A fitted model's guesses for known or invented materials

Ag7Ge (Fm-3m, no. 225) by ML-r²SCAN -> first-moment Debye temperature 198 K
Ni3Te4 (P-3m1, no. 164) by ML-r2SCAN+rVV10 -> first-moment Debye temperature 264 K
AgHgVO4 (Fdd2) by ML-r²SCAN -> first-moment Debye temperature 589 K
Ga5In2Sr2SbN10 (Pmn2_1, no. 31) by ML-r²SCAN -> first-moment Debye temperature 682 K
Ru4Y2O11 (C2/c, no. 15) by ML-r²SCAN -> first-moment Debye temperature 705 K
lanthanum copper oxytelluride (LaCuOTe) (P4/nmm, no. 129) by ML-r²SCAN -> first-moment Debye temperature 321 K
BiCoSr (P4_2/mbc, no. 135) by ML-r2SCAN+rVV10 -> first-moment Debye temperature 211 K
Cu16Sc3YLiSr3 (F-43m, no. 216) by ML-r²SCAN -> first-moment Debye temperature 276 K
Ba5Li2Mg2Sb4As2 (Pm) by ML-r2SCAN+rVV10 -> first-moment Debye temperature 256 K
AgScRb2BF9 (Fm-3m, no. 225) by ML-r²SCAN -> first-moment Debye temperature 558 K
MoBiTaCs2P2O13 (P2_1/c, no. 14) by ML-r²SCAN -> first-moment Debye temperature 765 K
Sr3F8 (P21/c) by ML-r2SCAN+rVV10 -> first-moment Debye temperature 414 K
ordered Hf0.5Zr0.5C (P4/mmm, no. 123) by ML-r²SCAN -> first-moment Debye temperature 701 K
Tl2CoO2 (P21/c) by ML-r2SCAN+U -> first-moment Debye temperature 390 K
Ca3B20 (Cmmm, no. 65) by ML-r²SCAN -> first-moment Debye temperature 1204 K
GdNaO2 (Pnma, no. 62) by ML-r²SCAN -> first-moment Debye temperature 509 K